A fitted model's guesses for materials that may not exist (not simulated directly):

Q: What does ML-r²SCAN+rVV10 give for I4/m Ti5Te4(110) on Pna21 CdP2(100) (remark: this method failed a lab check)?
A: The work of separation is 0.6 J/m².

Task: estimate the ML-r²SCAN+rVV10 result for trigonal CaZn2P2 (0001) deposited on rhombohedral RbLaO2 (0001) (remark: this method failed a lab check).
Answer: work of separation 0.3 J/m²